Calculated results with some random noise added

Within approximate HSE06, a complex of Sr substituting for Hf and one Sc atom in place of a host Hf atom at nearest-neighbour separation in Hf0.5Zr0.5O2 in hafnia's polar orthorhombic form, with Hf and Zr in alternate (001) planes is found to have a binding energy of the neutral pair of 0.63 eV.